Formula & Symmetry & Method & Estimated energy band gap [eV] \\
\hline
BaY4Si5O17 & P21/m & ML-HSE06 & 6.6 \\
Cd$_5$S$_4$Se & R3m & ML-HSE06 & 1.8 \\
CdCu$_6$O$_8$ & Fm$\bar{3}$m & ML-HSE06 & 0.0 \\
BaYO4B & C2 & ML-HSE06 & 5.5 \\
Cd$_2$LiNaBr$_2$O$_2$ & P4/nmm & ML-HSE06 & 2.7 \\
BaPTe$_3$ & Pna2$_1$ & ML-HSE06 & 1.3 \\
ScFeB$_2$O$_6$ & R$\bar{3}$ & ML-HSE06 & 3.8 \\
Mo$_2$Sr$_3$O$_8$ & C2/c & ML-HSE06 & 1.9 \\
TlRb$_3$Te$_2$S$_8$ & C2/m & ML-G0W0 with spin-orbit coupling & 2.4 \\
apatite-type Ba$_5$As$_3$O$_{12}$F & - & ML-HSE06 & 6.1 \\
LaPd2S2 & Pnma & ML-HSE06+D3 & 0.0 \\
HgCaZnS$_3$HCl & P2$_1$/m & ML-HSE06+D3 & 2.9 \\
LiIO$_4$·H$_2$O & C2/c & ML-HSE06 & 4.4 \\
Gd$_4$H$_4$ClNOS & P2$_1$/c & ML-HSE06 & 3.2 \\
Ti$_3$Ta$_4$Se$_3$S$_4$ & P4/mmm & ML-GW (G0W0 from HSE06) & 0.1 \\
Cu$_2$Al$_2$TiSi$_2$O$_{12}$ & I$\bar{4}$2d & ML-G0W0 with spin-orbit coupling & 2.4 \\
AuInSnTe4 & I-4 & ML-HSE06 & 0.9 \\
CsSrGaSeS2 & P-1 & ML-HSE06 & 3.5 \\
MgBa3Al16O28 & P2 & ML-HSE06 & 5.8 \\
BeNaN & P2$_1$/c & ML-evGW0 & 3.9 \\
Ti$_2$Si$_5$Ni$_3$Os$_2$Au & Fm$\bar{3}$m & ML-HSE06 & 0.0 \\
AlGaZnTe$_4$ & I$\bar{4}$ & ML-HSE06 & 1.9 \\
NiCu$_2$GeS$_4$ & Fmm2 & ML-HSE06 & 1.1 \\
Hg3HfSe2Cl6 & P21/c & ML-HSE06 & 3.9 \\